Estimates from a network trained on simulations for possibly hypothetical materials (not calculations):

Calculations on hexagonal NbRb6P4 [#186] with ML-r2SCAN yield an E_f of -0.56 eV atom⁻¹. Calculations on amorphous Sn43Mg38Na12W7 oxide with ML-r2SCAN+rVV10 (remark: a learned potential made the glass) yield a mass density (ρ) of 5.30 g/cm^3.